Properties predicted by machine learning for real and hypothetical materials (not calculations):

triclinic IrNi2Ga3Ba3 in No. 1 by ML-r2SCAN+rVV10 → plasma energy 2.42 eV